Learned estimates of DFT results for materials that may not exist (not first-principles results).

With ML-DFT-r2SCAN, we obtain for Zn$_{2}$Ag$_{2}$SiO$_{5}$ (space group Cmcm) an estimated lowest direct bandgap including spin-orbit interaction of 1.02 eV.

With ML-DFT-r2SCAN, we obtain for BiLuS$_{3}$ (space group P6$_{3}$cm) a hydrostatic charge coefficient d$_{h}$ (absolute value) of 7.75 pC/N.